Estimates from a network trained on simulations for materials that may not exist

ML-r²SCAN gives a largely disordered PdY gate electrode on amorphous alumina (remark: a learned potential made the glass) a work of separation with slabs frozen at the interface geometry of 3.71 J m⁻².